Surrogate-model predictions for possibly hypothetical materials

We ran ML-r²SCAN with HSE06 band edges on a Ga interstitial in Ga$_2$S$_3$ in I4$_1$/amd (in the growth that favours it most) (remark: further charges may be stable) and found that its defect formation energy at mid-gap is -0.30 eV.
When interstitial Li in LaTmO2Te in I4mm is calculated with an ML model of the study of a defect (r²SCAN, against HSE06's band edges) (remark: further charges may be stable), the ΔH$_f$ of the defect at E$_F$ = E$_{VBM}$ + E$_g$/2 in its most favorable growth limit is 0.79 eV.
When the H interstitial in Ba$_2$LaAg$_5$S$_6$ in C2/m (in the growth that favours it most) is calculated with ML-r²SCAN with HSE06 band edges (remark: further charges may be stable), the defect formation energy at mid-gap is 1.47 eV.
We ran an ML model of the study of a defect (r²SCAN, against HSE06's band edges) on the Cu interstitial in Bi$_{14}$Mo$_5$O$_{36}$ in C2 (remark: further charges may be stable) and found that its ΔH$_f$ of the defect at E$_F$ = E$_{VBM}$ + E$_g$/2 in its most favorable growth limit is 0.94 eV.